Machine-learning estimates, not calculations

According to surrogate r2SCAN+rVV10, Pm-3m VTc(110) on P42/ncm AuBr(001) (remark: this method failed a lab check: work of separation) has a work of separation of 1.68 J/m². At the surrogate r2SCAN+rVV10 level, I4/mmm La2BiO2(101) on Pbca ZnSb(001) (remark: this method failed a lab check: work of separation) shows a work of separation of 0.68 J/m². At the surrogate r2SCAN+rVV10 level, a HfTe$_5$ (010) [Cmcm]/Ta$_3$B$_2$ (100) [P4/mbm] junction shows a work of separation of 1.59 J/m². At the surrogate r2SCAN+rVV10 level, a CoAl (110)/rock salt-type LiF (001) stack (remark: this method failed a lab check: a work of adhesion's change between two substrates) shows a work of separation of 0.34 J/m². According to surrogate r2SCAN+rVV10, a Ti$_2$C (110) [Fd$\bar{3}$m]/NbAs (001) [I4$_1$md] junction has a work of separation of 3.74 J/m². According to surrogate r2SCAN+rVV10, a NbP (103) [I4$_1$md]/GaN (10$\bar{1}$0) [P6$_3$mc] junction (remark: this method failed a lab check: work of separation) has a work of separation of 1.84 J/m². At the surrogate r2SCAN+rVV10 level, Im-3m V(110) on R3m GeTe(11-20) (remark: this method failed a lab check: work of separation) shows a work of separation of 2.87 J/m². According to surrogate r2SCAN+rVV10, Fm-3m Au(100) on I41/amd YSi2(101) has a work of separation of 2.81 J/m². According to surrogate r2SCAN+rVV10, Pm-3m YAg(110) on Pnma Cr3C2(001) has a work of separation of 3.13 J/m². According to surrogate r2SCAN+rVV10, C2/m Ni3Sn4(20-1) on P4/mmm MnPd(110) has a work of separation of 2.76 J/m². At the surrogate r2SCAN+rVV10 level, a CaSnO$_3$ (01$\bar{1}$2) [R$\bar{3}$]/Pr$_2$O$_2$Se (01$\bar{1}$1) [P$\bar{3}$m1] junction shows a work of separation of 1.15 J/m². At the surrogate r2SCAN+rVV10 level, Mo(110) on ZnGa2O4(001) (spinel structure) (remark: this method failed a lab check: a work of adhesion's change between two substrates) shows a work of separation of 1.8 J/m². At the surrogate r2SCAN+rVV10 level, a Tm (0001) [P6$_3$/mmc]/Y$_2$GeO$_5$ (20$\bar{1}$) [C2/c] junction (remark: this method failed a lab check: work of separation) shows a work of separation of 2.41 J/m². At the surrogate r2SCAN+rVV10 level, a CoSn$_2$ (101) [I4/mcm]/RbSmSe$_2$ (10$\bar{1}$1) [R$\bar{3}$m] junction (remark: this method failed a lab check: work of separation) shows a work of separation of 0.43 J/m². According to surrogate r2SCAN+rVV10, a Bi (0001)/zabuyelite-type Li$_2$CO$_3$ (001) stack (remark: this method failed a lab check: a work of adhesion's change between two substrates) has a work of separation of 0.25 J/m². According to surrogate r2SCAN+rVV10, a SnO$_2$ (101) [P4$_2$/mnm]/Ca$_3$BN$_3$ (110) [P4/mmm] junction has a work of separation of 1.37 J/m². At the surrogate r2SCAN+rVV10 level, Fm-3m TaC(100) on Fm-3m BaTe(100) (remark: this method failed a lab check: work of separation) shows a work of separation of 0.71 J/m². At the surrogate r2SCAN+rVV10 level, R-3m RbDyS2(10-14) on I-42d AgInSe2(110) shows a work of separation of 0.58 J/m². According to surrogate r2SCAN+rVV10, a Ni (110) [Fm$\bar{3}$m]/SrP (10$\bar{1}$0) [P$\bar{6}$2m] junction (remark: this method failed a lab check: work of separation) has a work of separation of 2.59 J/m². According to surrogate r2SCAN+rVV10, a CdSe (10$\bar{1}$0) [P6$_3$mc]/Dy$_2$O$_2$Te (101) [I4/mmm] junction has a work of separation of 0.59 J/m². At the surrogate r2SCAN+rVV10 level, a GeSe (100) [Pnma]/RbIO$_3$ (11$\bar{2}$0) [R3m] junction shows a work of separation of 0.32 J/m². According to surrogate r2SCAN+rVV10, a ZrAl$_3$ (001) [I4/mmm]/LuS (100) [Fm$\bar{3}$m] junction has a work of separation of 1.59 J/m². According to surrogate r2SCAN+rVV10, a Ba$_2$In$_2$O$_5$ (100) [Ima2]/RbTbS$_2$ (10$\bar{1}$4) [R$\bar{3}$m] junction has a work of separation of 1.3 J/m². According to surrogate r2SCAN+rVV10, a MoSi$_2$ (110) [I4/mmm]/LiBr (100) [Fm$\bar{3}$m] junction (remark: this method failed a lab check: work of separation) has a work of separation of 0.61 J/m².